{"compound": "monoclinic strontium cobalt niobium oxide (SrCoNbO₅)", "space_group": "P2₁/c, monoclinic", "method": "ML-r2SCAN+U", "lead of parallel spins over the best other order [meV per magnetic atom]": -22}
{"compound": "Ni3VF12", "space_group": "C2/c", "method": "ML-HSE06", "lead of parallel spins over the best other order [meV per magnetic atom]": -8}
{"compound": "rhombohedral Fe₇Ni₆Ga₇ intermetallic", "space_group": "R3, rhombohedral", "method": "ML-r²SCAN", "lead of parallel spins over the best other order [meV per magnetic atom]": 18}
{"compound": "Y2FeP2", "space_group": "P4/mbm", "method": "ML-r²SCAN", "lead of parallel spins over the best other order [meV per magnetic atom]": -39}